{"compound": "BaI2", "space_group": "Pnma", "method": "ML-HSE06 hybrid DFT", "electronic permittivity": 3.97}